# Predictions of a model fitted to DFT for possibly hypothetical materials (not simulated directly)

* LiGaCl4 [P21/c], (001) surface, from the bulk band edges: ML-DFT-HSE06 ionisation energy 8.98 eV
* RaMg2Sb2 (0001) surface [P-3m1, trigonal], from the bulk band edges: ML-DFT-HSE06 ionisation energy 4.03 eV
* SrLu2O4 (1 1 0) surface [Pnma, orthorhombic], from the bulk band edges: ML-DFT-r2SCAN ionisation energy 5.17 eV
* HfOS (2 1 0) surface [P213, cubic], from the bulk band edges: ML-DFT-r2SCAN ionisation energy 6.84 eV
* Ba2SnTe2S2 (1 1 -1) surface [P21/m, monoclinic], from the bulk band edges: ML-DFT-HSE06 ionisation energy 4.69 eV
* CuTcO4 (1 1 0) surface [I-4, tetragonal], from the bulk band edges: ML-DFT-r2SCAN ionisation energy 6.90 eV
* GaBi3Se4S2 (2 1 -3) surface [P-1, triclinic], from the bulk band edges: ML-r2SCAN+rVV10 ionisation energy 5.70 eV
* CdCoSnO4 (1 0 3) surface [Imma, orthorhombic], from the bulk band edges: ML-r2SCAN+U ionisation energy 5.56 eV
* SrAcAuTe2S [Cmcm], (130) surface, from the bulk band edges: ML-DFT-HSE06 ionisation energy 4.54 eV
* Sr5Cu2O8 (1 0 1) surface [I4/mmm, tetragonal], from the bulk band edges: ML-DFT-r2SCAN ionisation energy 5.13 eV
* Zn4AlGaO7 (21-30) surface [P63/mmc, hexagonal], from the bulk band edges: ML-DFT-HSE06 ionisation energy 7.03 eV
* Y6CrO12 [R-3], (0001) surface, from the bulk band edges: ML-DFT-HSE06 ionisation energy 6.81 eV
* PbSO4·H2O (1 1 -1) surface [C2/c, monoclinic], from the bulk band edges: ML-DFT-r2SCAN ionisation energy 7.29 eV
* ScSe2 (1 0 0) surface [Pnnm, orthorhombic], from the bulk band edges: ML-DFT-r2SCAN ionisation energy 5.73 eV
* Pr2PtO4 (0 0 1) surface [Cmce, orthorhombic], from the bulk band edges: ML-DFT-HSE06 (remark: 4f levels left out) ionisation energy 5.59 eV
* ScFe3Bi4O12 (0 2 1) surface [Cmme, orthorhombic], from the bulk band edges: ML-DFT-r2SCAN ionisation energy 5.36 eV
* BaMg2P2 (0001) surface [P-3m1, trigonal], from the bulk band edges: ML-DFT-HSE06 ionisation energy 4.12 eV
* La2Mn2O3Se2 (1 1 0) surface [I4/mmm, tetragonal], from the bulk band edges: ML-DFT-HSE06 ionisation energy 4.67 eV
* Al2Te2Se (0 1 0) surface [Imm2, orthorhombic], from the bulk band edges: ML-DFT-HSE06 ionisation energy 6.39 eV
* K2NaGaP2 (0 1 1) surface [Ibam, orthorhombic], from the bulk band edges: ML-DFT-HSE06 ionisation energy 3.95 eV
* Sn3As4 (1 0 0) surface [Fd-3m, cubic], from the bulk band edges: ML-DFT-r2SCAN ionisation energy 5.02 eV
* C13H15NO4 [P-1], (001) surface, from the bulk band edges: ML-DFT-HSE06 ionisation energy 5.79 eV
* Zn2AlO2N [Cmc21], (110) surface, from the bulk band edges: ML-DFT-r2SCAN ionisation energy 6.22 eV
* ZnSeO4 [Cmcm], (011) surface, from the bulk band edges: ML-DFT-HSE06 ionisation energy 9.49 eV